Approximate values: calculated results with some random noise added.

Applied to a N–vacancy defect pair (N_{O}–v_{O}) in ordered Hf0.5Zr0.5O2 (Pc, alloy with ordered site occupancy) (remark: the host may rearrange around N_O–v_O(+7); N_O–v_O(+7) may not be converged; the host may rearrange around N_O(+5); N_O(+5) may not be converged; a level of N_O–v_O may be missing), approximate HSE06 gives the pair binding energy (energy cost of separating the pair) for (N_{O}-v_{O})^{•••••••} formed from N_{O}^{•••••} + v_{O}^{••} as -0.2 eV.
The value we adopt for the approximate HSE06 pair binding energy (energy cost of separating the pair) for (Bi_{Si}-F_{i})^{••} formed from Bi_{Si}^{•} + F_{i}^{•} of Bi on Si's site next to interstitial F in diamond cubic Si (Fd-3m) is about -0.5 eV.
Entry for As on B's site next to As on B's site in cubic BAs (F-43m): approximate r2SCAN pair binding energy (energy cost of separating the pair) for (As_{B}-As_{B})^{•} formed from As_{B}^{×} + As_{B}^{•} = 0.31 eV.
Property: pair binding energy (energy cost of separating the pair) for Fermi energy at mid-gap; system: a vacancy of Te next to a vacancy of Zn in ZnTe (F-43m) (remark: v_Te can rearrange into a lower defect); approximate HSE06 value: about 2.0 eV.
